Machine-learning estimates, not calculations

P63/mmc AgCoO2(10-10) on Fm-3m SrF2(110) by ML-r²SCAN+rVV10 -> work of separation 0.65 J/m²
SrCaSn (100) covered by Mg2SiO4 (010) by ML-r²SCAN+rVV10 -> work of separation 1.56 J/m²
Sr3Sn2O7 (100) covered by PbClF (001) by ML-r²SCAN+rVV10 -> work of separation 0.57 J/m²
Sb(0001) on TiO2-ended SrTiO3(001) (cubic perovskite structure) by ML-r²SCAN+rVV10 (remark: this method failed a lab check: a work of adhesion's change between two substrates) -> work of separation 0.36 J/m²